RuAl(100)/NaBr(100) Schottky contact | ML-r2SCAN+rVV10 with HSE06 band edges (remark: this method failed a lab check) | Ec − EF at the interface: 1.3 eV
NiAl(110)/ZrS2(0001) Schottky contact | ML-r2SCAN+rVV10 with HSE06 band edges (remark: this method failed a lab check) | Ec − EF at the interface: 0.2 eV
Au(111)/GaAs(110) Schottky contact | ML-r2SCAN+rVV10 with HSE06 band edges (remark: this method failed a lab check) | Ec − EF at the interface: 0.8 eV
Mo3Ga(100)/La2SiO5(10-1) Schottky contact | ML-r2SCAN+rVV10 with HSE06 band edges (remark: this method failed a lab check) | Ec − EF at the interface: 2.2 eV
TaN(11-20) [P-6m2]/BaSb2O6(10-11) Schottky contact | ML-r2SCAN+rVV10 with HSE06 band edges (remark: this method failed a lab check) | Ec − EF at the interface: 0.5 eV
Pt(111)/Rb2PtCl6(111) Schottky contact | ML-r2SCAN+rVV10 with HSE06 band edges (remark: this method failed a lab check) | Ec − EF at the interface: 0.6 eV
YbSi2(11-21)/CeO2(111) Schottky contact | ML-r2SCAN+rVV10 with HSE06 band edges (remark: this method failed a lab check) | Ec − EF at the interface: 0.8 eV
P42/mnm RuO2(100) on P42/mbc SeO2(100) | ML-r2SCAN+rVV10 with HSE06 band edges (remark: this method failed a lab check) | Ec − EF at the interface: 2.1 eV
MoN(10-10)/Ge(100) Schottky contact | ML-r2SCAN+rVV10 with HSE06 band edges (remark: this method failed a lab check) | Ec − EF at the interface: 0.6 eV
W5Si3(100)/LiB3O5(100) Schottky contact | ML-r2SCAN+rVV10 with HSE06 band edges (remark: this method failed a lab check) | Ec − EF at the interface: 3.2 eV
P63/mmc Sr(0001) on I4mm BaSrTi2O6(110) [perovskite (100)] | ML-r2SCAN+rVV10 with HSE06 band edges (remark: this method failed a lab check) | Ec − EF at the interface: 0.0 eV
TbMg(100)/CaAl4O7(100) Schottky contact | ML-r2SCAN+rVV10 with HSE06 band edges (remark: this method failed a lab check; 4f levels left out) | Ec − EF at the interface: 0.6 eV
Ni3B(001)/hexagonal BN(0001) Schottky contact | ML-r2SCAN+rVV10 with HSE06 band edges (remark: this method failed a lab check) | Ec − EF at the interface: 2.7 eV
CuAl(11-2)/rhombohedral GeTe(11-20) Schottky contact | ML-r2SCAN+rVV10 with HSE06 band edges (remark: this method failed a lab check) | Ec − EF at the interface: 0.6 eV
HoRh(110)/As2Te3(001) Schottky contact | ML-r2SCAN+rVV10 with HSE06 band edges (remark: this method failed a lab check; 4f levels left out) | Ec − EF at the interface: 0.1 eV
Pm-3m PrHg(100) on F-43m SiC(110) | ML-r2SCAN+rVV10 with HSE06 band edges (remark: this method failed a lab check; 4f levels left out) | Ec − EF at the interface: 0.7 eV